{"formula": "triclinic BaAg₂Te₂ (1 0 1̄)", "sg": "P1̄", "xc": "ML-r²SCAN+rVV10", "ionization energy [eV]": 4.48}
{"formula": "rhombohedral Ti₄ZrN₅", "sg": "R3̄m", "xc": "ML-r2SCAN", "resistivity ρ at 300 K [μΩ cm]": 25.2}
{"formula": "P22H3", "sg": "P-1", "xc": "ML-r²SCAN+rVV10", "shear modulus of elasticity [GPa]": 13.1}
{"formula": "NbPd₃ (001)/BaI₂ (101) interface", "xc": "ML-r²SCAN+rVV10", "remark": "this method failed a lab check", "work of separation per unit area [J m-2]": 1.06}
{"formula": "crystalline Sc₃Zr on top of a-SiO₂", "xc": "ML-r2SCAN", "remark": "a learned potential made the glass", "unrelaxed interfacial separation energy per unit area [J m-2]": 4.02}
{"formula": "SrSb2SO9", "sg": "P-31m", "xc": "ML-r²SCANh", "ΔHf [eV atom⁻¹]": -1.73}
{"formula": "ZnTe (110)/MoO₃ (100) heterostructure", "xc": "ML-r²SCAN+rVV10 with HSE06 band edges", "VBO (ZnTe relative to MoO₃) [eV]": 2.99}
{"formula": "Ca2CuMnO6", "sg": "R3", "xc": "ML-r2SCAN", "electron band mass [m_e]": 2.8}
{"formula": "CaLa2IrO6", "sg": "Cm", "xc": "ML-HSE06", "estimated energy gap [eV]": 1.43}
{"formula": "tetragonal TaGaAs", "sg": "P4/nmm", "xc": "ML-r2SCAN", "shear modulus of elasticity [GPa]": 91}
{"formula": "amorphous La54Si46 oxynitride with 30% N", "xc": "ML-r²SCAN with HSE06's shift", "remark": "a learned potential made the glass; this method failed a lab check", "estimated Tauc-plot optical bandgap [eV]": 4.14}
{"formula": "monolayer HfSe2 on Os(0001)", "xc": "ML-r²SCAN+rVV10", "unrelaxed separation energy per unit area [J m-2]": 1.22}
{"formula": "Sc3GaO6", "sg": "I-4c2", "xc": "ML-r²SCAN0", "electronic contribution to the dielectric constant": 3.65}
{"formula": "cubic CaS", "sg": "Fm3̄m", "case": "P_S center", "xc": "ML-DD-RSH-CAM", "remark": "further charges may be stable", "charge-state transition level (0/+) referenced to the VBM [eV]": 0.98}
{"formula": "orthorhombic NaB₁₂N₁₂(N₃)", "sg": "Amm2", "xc": "ML-r2SCAN", "effective mass (holes) [m_e]": 1.70}
{"formula": "CoZn2Si", "sg": "P1", "case": "(001) surface", "xc": "ML-r²SCAN+rVV10", "vacuum work function [eV]": 4.45}
{"formula": "trigonal CsMgCrCl₆", "sg": "P312", "xc": "ML-HSE06", "estimated energy gap [eV]": 4.20}
{"formula": "orthorhombic KTi₂SbO₆", "sg": "Pma2", "case": "V_O[0] center, O-rich", "xc": "ML-r2SCAN", "E_form [eV]": 4.57}
{"formula": "InAs0.375P0.625/Al0.4375Ga0.5625Sb on AlSb(001)", "xc": "ML-HSE06+SOC", "remark": "this method failed a lab check", "VBO (InAs₀.₃₇₅P₀.₆₂₅ relative to Al₀.₄₃₇₅Ga₀.₅₆₂₅Sb) [eV]": -0.46}
{"formula": "Zn (0001)/Pd₂Si (101̄1)", "xc": "ML-r²SCAN+rVV10", "remark": "this method failed a lab check", "interface separation energy [J m-2]": 1.92}
{"formula": "Nb3Re3Co2B", "sg": "P-62m", "xc": "ML-r2SCAN", "compression modulus [GPa]": 278}
{"formula": "single-layer PtTe₂ contacted by Re (0001)", "xc": "ML-r²SCAN+rVV10", "unrelaxed separation energy per unit area [J m-2]": 1.73}
{"formula": "monoclinic Zn₃O₂Se", "sg": "Cc", "xc": "ML-r2SCAN", "shear modulus of elasticity [GPa]": 35.2}
{"formula": "monoclinic V₃GaSbO₈", "sg": "C2", "xc": "ML-r2SCAN", "effective mass (holes) [m_e]": 7.0}
{"formula": "orthorhombic Bi₂PdNpO₈", "sg": "Cmmm", "xc": "ML-HSE06", "estimated energy gap [eV]": 0.17}
{"formula": "Ti3Mn on amorphous HfSiO4 with 2 O/nm² between them", "xc": "ML-r2SCAN", "remark": "a learned potential made the glass; this method failed a lab check", "metal gate effective work function [eV]": 3.94}
{"formula": "TiPtSn", "sg": "P-62m", "xc": "ML-r2SCAN", "plasma frequency ωp [eV]": 1.37}
{"formula": "CaSi in contact with InAlP₂ (001)", "xc": "ML-r2SCAN", "interfacial energy γ [J m-2]": -0.53}
{"formula": "cubic Si₂₇As₄", "sg": "I4̄3m", "case": "V_Si center", "xc": "ML-DD-RSH-CAM", "remark": "further charges may be stable", "charge-state transition level (-/0) referenced to the VBM [eV]": 0.59}
{"formula": "a-Ta–Hf–O (22.5 at.% Ta, 7.1 at.% Hf and 70.4 at.% O)", "xc": "ML-r2SCAN", "remark": "a learned potential made the glass", "zero-frequency dielectric constant": 18.4}
{"formula": "cubic CdZn₃Te₄", "sg": "P4̄3m", "case": "Li_Zn center", "xc": "ML-HSE06", "remark": "further charges may be stable", "charge-state transition level (-/0) referenced to the VBM [eV]": 0.06}
{"formula": "monoclinic InAl₂P₃", "sg": "Cc", "case": "P_Al center", "xc": "ML-r²SCAN with HSE06 band edges", "remark": "further charges may be stable", "charge-state transition level (0/+) referenced to the VBM [eV]": 1.47}